Estimates from a network trained on simulations for real and hypothetical materials (not simulated directly)

GaAs0.6875Sb0.3125/In0.25Al0.75As (substrate: AlP(001)) | ML-HSE06+SOC (remark: this method failed a lab check) | conduction-band edge of the second layer above that of the first layer: -0.27 eV
zircon-type TbPO4, Hf on the Tb site (Hf_{Tb}) | ML-r2SCAN with HSE06 band edges (remark: further charges may be stable; 4f levels left out) | (+1/0) thermodynamic transition level above the valence band edge: 5.93 eV